Rough figures, taken from calculations and perturbed at random

We ran approximate HSE06 on a single Zr atom replacing Si immediately neighbouring Ga on the Si sublattice in α-quartz SiO2 and found that its binding energy evaluated at the conduction band's bottom is -0.34 eV.
When substitutional Cl on the O site adjacent to the C-on-Al substitution in sapphire (Al2O3) is calculated with approximate HSE06 (remark: C_Al–Cl_O can rearrange into a lower defect), the binding energy of the +2 complex is 1.02 eV.